Rough figures, taken from calculations and perturbed at random

crystal  symmetry  case  theory  remark  result
diamond  -  Al atom occupying a C site next to As replacing a C atom  approximate HSE06  -  association energy for Al_C(0) + As_C(+1) → Al_C–As_C(+1) -0.41 eV
monoclinic Ga2O3  -  aluminum in place of one gallium atom paired with carbon in place of one oxygen atom  approximate HSE06  Al_Ga–C_O(+2) has rearranged away from the named sites; the host may rearrange around Al_Ga–C_O(+2); the host may rearrange around C_O(+2)  binding energy (positive if they attract) (Al_Ga(0) + C_O(+2) → Al_Ga–C_O(+2)) -0.33 eV
wurtzite ZnO  -  missing zinc atom beside a magnesium atom occupying a zinc site  approximate HSE06  -  binding energy associated with Mg_Zn(0) + v_Zn(+1) → Mg_Zn–v_Zn(+1) 0.02 eV
monoclinic HfO2  -  Si replacing a Hf atom next to substitutional Y on the Hf sublattice  approximate HSE06  -  stabilization energy of the pair in Si_Hf(+1) + Y_Hf(-1) → Si_Hf–Y_Hf(0) 1.06 eV
InGaZnO4  P2/m  Li on Zn's site next to Sn on Ga's site, an ordered alloy  approximate HSE06  -  binding energy (positive if they attract) (between neutral defects) 2.87 eV
zinc-blende CdTe  -  vacancy of Te next to a vacancy of Te  approximate HSE06  -  fixed-charge binding energy for v_Te(+2) + v_Te(+2) → v_Te–v_Te(+4) -1.23 eV
c-In2O3  -  substitutional fluorine on the oxygen sublattice beside a fluorine atom occupying an oxygen site  approximate HSE06  -  binding energy (positive if they attract) (F_O(+1) + F_O(+1) → F_O–F_O(+2)) -0.32 eV
monoclinic ZrO2  -  single Sc atom replacing Zr paired with a single F atom replacing O at nearest-neighbour distance  approximate HSE06  -  fixed-charge binding energy (q = +1) 0.36 eV